Surrogate-model predictions

rutile-type iridium oxide (100)/tetragonal Nb$_3$B$_2$(111) by ML-predicted r2SCAN+rVV10 → interfacial work of separation 4.99 J/m2
Fm-3m RbF(100) on Fm-3m CaF2(110) by ML-predicted r2SCAN+rVV10 → interfacial work of separation 0.45 J/m2
orthorhombic strontium pyroniobate (010)/monoclinic copper germanium selenide (010) by ML-predicted r2SCAN+rVV10 → interfacial work of separation 0.76 J/m2
Cmcm HfGe2(010) on I-43d Y2C3(100) by ML-predicted r2SCAN+rVV10 → interfacial work of separation 2.49 J/m2
orthorhombic YGe$_3$(001)/hexagonal Ba$_4$Ta$_2$O$_9$(0001) by ML-predicted r2SCAN+rVV10 (remark: this method failed a lab check: work of separation) → interfacial work of separation 0.73 J/m2
cubic VFeSb(110)/2H delafossite silver aluminate (10$\bar{1}$0) by ML-predicted r2SCAN+rVV10 → interfacial work of separation 1.38 J/m2
C49 zirconium disilicide (010)/cubic thorium mononitride (100) by ML-predicted r2SCAN+rVV10 → interfacial work of separation 3.68 J/m2
B2 NdZn(100)/tetragonal TiGa$_3$(001) by ML-predicted r2SCAN+rVV10 → interfacial work of separation 2.97 J/m2
hexagonal Ru$_7$B$_3$(10$\bar{1}$0)/tetragonal tellurium dioxide (110) by ML-predicted r2SCAN+rVV10 (remark: this method failed a lab check: work of separation) → interfacial work of separation 1.92 J/m2
hexagonal Mo$_2$GaC(10$\bar{1}$0)/Cu3Au-type VIr$_3$(110) by ML-predicted r2SCAN+rVV10 → interfacial work of separation 3.26 J/m2
rutile-type iridium oxide (101)/cubic gallium nitride (110) by ML-predicted r2SCAN+rVV10 (remark: this method failed a lab check: work of separation) → interfacial work of separation 2.45 J/m2
P213 CoSi(110) on I-4 Ni3P(110) by ML-predicted r2SCAN+rVV10 → interfacial work of separation 2.75 J/m2
Fm-3m Pb(100) on Fd-3m SrPd2(100) by ML-predicted r2SCAN+rVV10 → interfacial work of separation 1.74 J/m2
tetragonal zirconium silicon sulfide (001)/orthorhombic BaAu$_2$P$_4$(001) by ML-predicted r2SCAN+rVV10 (remark: this method failed a lab check: work of separation) → interfacial work of separation 0.46 J/m2
cubic TmMg(110)/cubic V$_3$Sn(100) by ML-predicted r2SCAN+rVV10 → interfacial work of separation 2.78 J/m2
tetragonal CuAu(001)/Mn5Si3-type Y$_5$Si$_3$(0001) by ML-predicted r2SCAN+rVV10 → interfacial work of separation 3.47 J/m2
CuAu-type NbIr(110)/face-centered cubic platinum(100) by ML-predicted r2SCAN+rVV10 → interfacial work of separation 6.78 J/m2
cubic Ba$_3$SnO(110)/hexagonal manganese arsenide (10$\bar{1}$0) by ML-predicted r2SCAN+rVV10 → interfacial work of separation 0.98 J/m2
R-3m AgScO2(01-12) on Pnma YScO3(100) by ML-predicted r2SCAN+rVV10 → interfacial work of separation 1.44 J/m2
I4/mcm CoSn2(110) on P212121 BeO2H2(101) by ML-predicted r2SCAN+rVV10 (remark: this method failed a lab check: work of separation) → interfacial work of separation 0.43 J/m2
cubic PtAl(110)/cubic carbon(110) by ML-predicted r2SCAN+rVV10 (remark: this method failed a lab check: work of separation) → interfacial work of separation 3.67 J/m2
tetragonal dicobalt boride (101)/CaFe2O4-type strontium yttrium oxide (001) by ML-predicted r2SCAN+rVV10 (remark: this method failed a lab check: work of separation) → interfacial work of separation 1.49 J/m2
cubic potassium magnesium fluoride (110)/tetragonal silver tetrafluoroaurate (101) by ML-predicted r2SCAN+rVV10 → interfacial work of separation 0.61 J/m2
Fm-3m Rh(110) on Fm-3m Rb2S(111) by ML-predicted r2SCAN+rVV10 (remark: this method failed a lab check: work of separation) → interfacial work of separation 0.87 J/m2
β-BaO$_2$H$_2$(001)/tetragonal silver tetrafluoroaurate (112) by ML-predicted r2SCAN+rVV10 → interfacial work of separation 0.87 J/m2
Pm-3m TiTc(100) on Cmcm ScGe(111) by ML-predicted r2SCAN+rVV10 → interfacial work of separation 3.55 J/m2
L12 trinickel silicide (110)/cubic lithium chloride (100) by ML-predicted r2SCAN+rVV10 (remark: this method failed a lab check: work of separation) → interfacial work of separation 0.83 J/m2
FeB-type titanium monoboride (001)/hexagonal PtSn(10$\bar{1}$0) by ML-predicted r2SCAN+rVV10 → interfacial work of separation 2.74 J/m2
I4/mmm SnF4(001) on P42/mnm GeO2(100) by ML-predicted r2SCAN+rVV10 → interfacial work of separation 0.17 J/m2
cubic ZrRu(100)/tetragonal tantalum arsenide (103) by ML-predicted r2SCAN+rVV10 → interfacial work of separation 3.5 J/m2
rhombohedral PtTe(0001)/orthorhombic barium zinc oxysulfide (110) by ML-predicted r2SCAN+rVV10 (remark: this method failed a lab check: work of separation) → interfacial work of separation 0.64 J/m2
hexagonal niobium nitride (10$\bar{1}$0)/cubic scandium trialuminide (110) by ML-predicted r2SCAN+rVV10 → interfacial work of separation 2.87 J/m2